Neural-network predictions for materials that may not exist (not first-principles results):

At the ML-r2SCAN and r2SCAN+rVV10 level, Rb5Na4TlTe2S7 (P4mm) shows an electronic part of the relative permittivity (εel) of 4.1.
At the ML-r2SCAN+U level, Ag2VF6 (I4/m) shows a hole effective mass of 8 mₑ.
According to ML-r2SCAN+U, CaAgCoF6 (Pc) (remark: without LO-TO splitting) has a highest-frequency Γ mode without LO–TO splitting of 533 cm-1.
At the ML-r2SCAN+rVV10 with HSE06 band edges level, a CaHI(001) [P4/nmm]/ZnGa2O4(100) [Fd-3m] heterostructure, lattice match 2 shows a valence band lineup (CaHI measured from ZnGa2O4) of 2.4 eV.
According to an ML model of a dielectric-dependent hybrid+SOC, the interface of Ba0.5Ca0.5Hf0.25Sn0.75O3 with KNbO3, pseudomorphic on PrScO3(001) (remark: this method failed a lab check) has a conduction band lineup (KNbO3 measured from Ba0.5Ca0.5Hf0.25Sn0.75O3) of -1.6 eV.
At the ML-r2SCAN+rVV10 level, BiAgSe2(0 0 1) surface (P2/m) shows an ionization potential of 5.4 eV.
At the ML-r2SCAN with HSE06 band edges level, a TiPt8/6H-SiC(0001) Schottky junction (remark: this method failed a lab check) shows a Schottky barrier to the conduction band of 1.7 eV.
At the ML-r²SCAN level, Zr4Cu3Ga(1 1 1) surface (Pmm2) shows a WF of 3.9 eV.
At the ML-DD-RSH-CAM with spin-orbit coupling level, Sc8GeSe6S2I10 (P21/m) shows an estimated band gap of 2.4 eV.
At the ML-r²SCAN level, amorphous (Y2O3)0.67(Ta2O5)0.33 (remark: a learned potential made the glass) shows a static relative permittivity εr of 20.
According to ML-HSE06, K2AgYCl6 (Fm-3m) has an estimated band gap of 5.1 eV.
At the ML-r²SCAN level, ScPtSn5 (P4/mmm) shows a ρ(300 K) of 38 uOhm cm.
At the ML-r²SCAN level, PtInSi2 (P-1) shows a plasma frequency ωp of 4.4 eV.
At the ML-r²SCAN level, SrBe(AsO4)F (Cc) shows a hole effective mass of 8 mₑ.
According to ML-r²SCAN, SrCdHf2O6 (P4_2/nmc) has a bulk modulus B of 181 GPa.
At the ML-HSE06 level, BaSi2O3 (C2/m) shows a formation enthalpy of -2.4 eV per atom.